Machine-learning estimates, not calculations

surrogate HSE06 predicts that Cu incorporated on the Hf sublattice next to H at an interstitial site in HfO2 (hafnium oxide) (#29) has a pairing energy (positive means attraction) for neutral defects of 5.49 eV.